Please note that all values here are machine-learned estimates of the indicated method's results, not actual calculations or measurements. Some random noise has been added.

The predicted solute segregation energy (energy with the dopant at its preferred interface site less that with it in the semiconductor) for the Li interstitial placed at the CoSi2-on-Si(110) interface (remark: an idealized interface), using estimated r2SCAN, is -0.9 eV.
Evaluating the interfacial segregation energy for Fe at an interstitial site at the Si(110) face beneath a layer of CoSi (FeSi type) (remark: an idealized interface) with estimated r2SCAN gives -2.77 eV.
System: an interstitial Hf atom at the plane of contact between amorphous Ga0.9Al0.1O1.5 and Si(001) (remark: an idealized interface; a learned potential made the glass); functional: estimated r2SCAN; best-site segregation energy: -2.85 eV.
The segregation energy (final minus initial energy as the dopant leaves the semiconductor interior for the best interface site) that estimated r2SCAN assigns to the Pt/Si(001) heterointerface hosting In on the Si sublattice (remark: an idealized interface) is about -1.02 eV.
Our estimated r2SCAN estimate of the segregation energy (minimum dopant energy over interface sites minus its energy within the semiconductor) for C on a host lattice site at the interface of HfGa3 on Si(110) (remark: an idealized interface) is -1.29 eV.
For an interstitial Cu atom sitting between the BaGe (relaxed from COD 2311050) film and the Si(001) surface (remark: an idealized interface), the estimated r2SCAN segregation energy (best interface site versus semiconductor bulk, negative values favour pile-up) is -1.2 eV.
Estimated r2SCAN predicts the interface segregation energy (referenced to the dopant inside the semiconductor, negative if the best interface site attracts it) for an interface between Re2P and Si(001) containing Cu at an interstitial site (remark: an idealized interface) to be -1.6 eV.
Our estimated r2SCAN estimate of the segregation energy for an interstitial Ti atom in the interfacial region of Ca2N (relaxed from COD 2200084)/Si(111) (remark: an idealized interface) is -0.83 eV.
